Estimates, from a fitted model

# ML-estimated atomic volume [Å³ per atom]; ML-estimated formation enthalpy [eV/atom]
CuN3O4 | 13.52 -0.14
Ge2Se | 22.9 -0.19
P11Sb3C8 | 18.84 0.41
Fe6RuO12 | 10.29 -1.61
Fe8C | 10.97 0.01
CuH4C5BrClO (space group P21/c) | 13.39 -0.25
TlMnPd | 18.13 -0.23
CdNaK3Br6 | 31.9 -1.75
NaLuAs2S6 | 22.8 -0.86
GaH9N3I3 | 16.56 -0.49
NbGe4 | 17.03 -0.23
Ba3Cr6Pt2Pd3O19 | 12.70 -1.94
Tl2SnO3 | 18.67 -1.25
SrAl2F8 | 12.82 -3.99
Zr3MnO | 16.73 -1.26
CaMn0.95Fe0.05Ge | 21.4 -0.51
Hf3Zn3C | 15.82 -0.56
Na2Bi2Fe2O7 | 13.96 -1.59
Ba3Tb2Si4SeO13 | 15.77 -3.36
NbAsSe | 18.46 -0.73
Dy3Al5S12 | 20.5 -1.74
Al3P2H14S15F3 | 16.20 -0.72
Sm0.7Nd0.3P5O14 | 13.07 -2.67
LaCo3N | 13.29 -0.51